Crystal  Symmetry  Theory  Result
Ag2Al7Zr3  R-3m, rhombohedral  ML-r2SCAN  predicted electronic band gap 0.0 eV
Pd3Se6Te2  P4/mmm, tetragonal  ML-r²SCAN+rVV10  αV/3 at 300 K 11 ppm/°C